# Neural-network predictions for materials that may not exist (not simulated directly)

When ferric arsenate (FeAsO4) (space group Cmmm, orthorhombic) (calculated at 300 K) is calculated with ML-r²SCAN+U, the lattice contribution to thermal conductivity in the isotopically pure limit is 25 W/mK.

When GaAg2NaF6 (space group P21/c, monoclinic) (calculated at 300 K) is calculated with ML-DFT (r2SCAN), the lattice contribution to thermal conductivity in the isotopically pure limit is 0.9 W/mK.

We ran ML-DFT (r2SCAN) on ZnBeSi2N4 (space group I-4) and found that its κ_L (avg., isotopically pure, 300 K, r2SCAN-BTE) is 59 W/mK.

When SiPN3 (space group Cc) (at 300 K) is calculated with ML-DFT (r2SCAN), the lattice contribution to thermal conductivity in the isotopically pure limit is 97 W/mK.

We ran ML-r²SCAN+rVV10 on Be5Mg5Te4S6 (space group P2/m, monoclinic) (temperature: 300) and found that its κ_L (avg., isotopically pure, 300 K, r2SCAN-BTE) is 6 W/mK.

We ran ML-r²SCAN+rVV10 on Bi2Sc2Ca2TeSe7 (space group P2/m, monoclinic) (calculated at 300 K) and found that its lattice contribution to thermal conductivity in the isotopically pure limit is 2.5 W/mK.

When ZnCu2GeSe2S2 (space group Pc, monoclinic) (temperature: 300) is calculated with ML-DFT (r2SCAN), the κ_L (avg., isotopically pure, 300 K, r2SCAN-BTE) is 6 W/mK.

When Ca3In2P4 (space group Pnna) is calculated with ML-DFT (r2SCAN), the κ_L (avg., isotopically pure, 300 K, r2SCAN-BTE) is 1.8 W/mK.